Every entry in this file is a machine-learned estimate of what the listed functional would return, not a calculated or measured result. Some random noise has been added.

In the case of the nearest-neighbour pair of F at an interstitial site and In substituting for Si in hafnon, HfSiO4 (remark: all defects neutral), the defect-defect binding energy from ML-estimated HSE06 is 1.2 eV.
For the best-site segregation energy (interface minus semiconductor interior) for S at an interstitial site at the interface between Er and Si(001) (remark: an idealized interface), the ML-estimated r2SCAN value is -6.5 eV.
ML-estimated r2SCAN puts the segregation energy (energy change on moving the dopant from inside the semiconductor to its most stable interface site) for Zn substituting for Si sitting between the amorphous Al2O3 film and the Si(001) surface (remark: an idealized interface; a learned potential made the glass) at -0.03 eV.
In the case of an extra Na atom between lattice sites at the interface that Si(111) forms with Mo (remark: an idealized interface), the segregation energy (negative when the best interface site is more stable than a site inside the semiconductor) from ML-estimated r2SCAN is about -1.4 eV.
Estimated pair dissociation energy (energy needed to split the neutral pair into isolated neutral defects) for an extra N atom between lattice sites taken up by an empty S lattice site in WS2 (P63/mmc) (ML-estimated HSE06): 3.5 eV.
Note that the ML-estimated r2SCAN+rVV10 work of separation (relaxed, with the impurity staying on whichever surface gives the lower energy) for a layer of Cd(0001) on a substrate of B-ended aluminium diboride-type ZrB2(0001) with 0.92 ML of O sandwiched between them (remark: this method has passed no lab check, and failed one on pairs that react) is 1.10 J/m².
Method: ML-estimated HSE06; property: binding energy (neutral pair relative to its separate neutral parts, positive if bound); structure: the nearest-neighbour pair of an extra B atom between lattice sites and Al at an interstitial site in θ-Al2O3; value: 1.0 eV.
The ML-estimated HSE06 number for the pair binding energy (energy of the isolated neutral defects minus that of the neutral pair) of the Pt_i defect as a nearest neighbour of an interstitial Na atom in ZrSiO4 is 1.8 eV.
Applied to the Pd interstitial where LuSi meets SiGe(001) (remark: an idealized interface), ML-estimated r2SCAN gives the segregation energy (energy change on moving the dopant from inside the semiconductor to its most stable interface site) as -1.20 eV.
